Estimated by a model fitted to DFT

## R32 Ni3Se2(10-11)/I-4 Zr3Te(100) interface
ML-estimated r2SCAN+rVV10 results
work of separation: 2.4 J/m²

## P-43m Cu3TaS4(100) on I-4 Cu2ZnSnS4(001)
ML-estimated r2SCAN+rVV10 results
work of separation: 1.3 J/m²

## P4_2/nmc HfO2(100)/Fm-3m LaN(100) interface
ML-estimated r2SCAN+rVV10 results
work of separation: 1.1 J/m²

## C2/m Ni3Sn4(100)/R-3c AlF3(01-12) interface
ML-estimated r2SCAN+rVV10 results
remark: this method failed a lab check: work of separation
work of separation: 0.5 J/m²

## P4/nmm CuMnAs(001)/I-42m Cu2CdSiTe4(103) interface
ML-estimated r2SCAN+rVV10 results
remark: this method failed a lab check: work of separation
work of separation: 1.7 J/m²

## C2/m BaBiO3(10-1) on F-43m AlSb(110)
ML-estimated r2SCAN+rVV10 results
work of separation: 2.3 J/m²

## NiAl(110) on Mo2C(101) (ζ-Fe2N structure)
ML-estimated r2SCAN+rVV10 results
remark: this method has passed no lab check, and failed one on pairs that react
work of separation: 3.2 J/m²

## Pm-3n W(111)/P6_3mc InN(0001)B interface
ML-estimated r2SCAN+rVV10 results
remark: this method failed a lab check: work of separation
work of separation: 4.8 J/m²

## P6/mmm YGa2(0001)/I4/mmm Gd2BiO2(101) interface
ML-estimated r2SCAN+rVV10 results
work of separation: 2.3 J/m²

## Sb(0001) deposited on Ti-terminated CaTiO3(010)
ML-estimated r2SCAN+rVV10 results
remark: this method failed a lab check: a work of adhesion's change between two substrates
work of separation: 0.4 J/m²

## Ibam V6Si5(110)/R-3m KLaTe2(01-12) interface
ML-estimated r2SCAN+rVV10 results
remark: this method failed a lab check: work of separation
work of separation: 1.3 J/m²

## Fm-3m Rh2P(111)/Cc Ga2Se3(010) interface
ML-estimated r2SCAN+rVV10 results
remark: this method failed a lab check: work of separation
work of separation: 1.2 J/m²

## Sc(0001) deposited on LiCl(001)
ML-estimated r2SCAN+rVV10 results
remark: this method failed a lab check: a work of adhesion's change between two substrates
work of separation: 0.6 J/m²

## I4/mmm In(110)/Fd-3m Ge(100) interface
ML-estimated r2SCAN+rVV10 results
remark: this method failed a lab check: work of separation
work of separation: 1.4 J/m²

## R-3m RbLuSe2(0001) on R-3m KLaO2(0001)
ML-estimated r2SCAN+rVV10 results
work of separation: 1 J/m²

## P4_2/mnm CrO2(110)/Fm-3m HgF2(111) interface
ML-estimated r2SCAN+rVV10 results
remark: this method failed a lab check: work of separation
work of separation: 1.5 J/m²